Within ML-r2SCAN+rVV10, a neutral Zn monovacancy (VZn) in orthorhombic Zn₄Te₃Se (Pmn2₁, orthorhombic) is found to have a vacancy-induced change in total magnetic moment of 0.00 μ_B.
tetragonal CsAgO(100)/tetragonal AlInP₂(112) [zincblende (110)] was studied in ML-r2SCAN+rVV10 with HSE06 band edges, where its conduction band discontinuity ΔEc (positive if higher in the film) equals 0.3 eV.